Estimates, from a fitted model

Columns: ML-estimated band gap [electron volts]; ML-estimated formation enthalpy [eV/atom]; ML-estimated compression modulus [GPa]; ML-estimated thermal conductivity [W m⁻¹ K⁻¹]
K6Sn2S7 [P21/c] 2.9 -1.21 19.2 1.18
K₀.₇Na₀.₃DySe₂ 3.0 -1.95 39.8 2.09
CuH₃IO 3.2 -0.61 16.1 1.13
Na₁.₅Li₀.₅Te 2.8 -1.11 23.0 1.65
TeBi₂Br₂O₁₁ 3.4 -0.62 49.3 1.07
Cs₄Pd₃Cl₁₄ 1.9 -1.33 11.4 0.90
AgBi₀.₀₃As₀.₉₇S₂ 2.0 -0.17 29.3 0.450
CsInBi₀.₁S₁.₉ 2.7 -1.10 23.8 0.70
Sr6Al4Bi14O33 2.9 -2.05 65 1.07
AlBa₂O₆Ta 4.6 -3.40 171 4.49
Ca2Mg0.6Zn0.4N2 2.0 -0.89 85 3.24
KSbTe2 0.50 -0.56 24.1 0.80
Rb₃Ta₃B₂O₁₂ 4.2 -2.83 146 2.18
Ag₂Ge(AsS₃)₂ 2.1 -0.24 26.7 0.55
Cs₂SeI₆ 1.3 -0.77 12.3 0.416
Be₂P₀.₂₅Ta₀.₇₅N₃ 3.5 -1.18 194 9.9
KAl₀.₄Ga₀.₆Se₂ 2.8 -1.21 22.5 1.09
SCl₄ 3.3 -0.30 7.4 1.33
RbSm₃CdO₆ 4.1 -3.04 103 1.51
Al₀.₉₂Ga₀.₀₈P 2.5 -0.77 88 26.6
BaS₀.₀₄Te₀.₉₆ 3.2 -2.03 33.4 3.33
TbVSe₀.₂₅O₃.₇₅ 2.1 -3.03 142 2.75
Ca₃CrO₆ 1.8 -2.78 81 3.56
GaAs₀.₈₂Bi₀.₁₈ 0.53 -0.32 72 6.0